# Machine-learning estimates for known or invented materials (not first-principles results)

[ML-HSE06+SOC] interface of InAsP (P content 81.25%) with InAsP (P content 37.5%) (substrate: InP(001)) (remark: this method failed a lab check): barrier height for holes going from InAs0.1875P0.8125 to InAs0.625P0.375 = -0.27 eV
[ML-HSE06+SOC] interface of ZnO with In0.125Al0.625Ga0.25N (substrate: Al0.5Ga0.5N(10−10)) (remark: this method failed a lab check): barrier height for holes going from ZnO to In0.125Al0.625Ga0.25N = 0.40 eV